Surrogate-model predictions for materials that may not exist:

Cu2Ba3O4Cl2 [I4/mmm, tetragonal] | ML-r²SCAN | estimated minimum direct band gap: 1.0 eV
PbRb2Te4 [Pnma, orthorhombic] | ML-r2SCAN+rVV10 | estimated minimum direct band gap: 0.9 eV
BaTeSe2 [Imm2] | ML-r2SCAN+rVV10 | estimated minimum direct band gap: 1.0 eV
AgIn(SeO3)2 [Pnma] | ML-HSE | estimated minimum direct band gap: 4.4 eV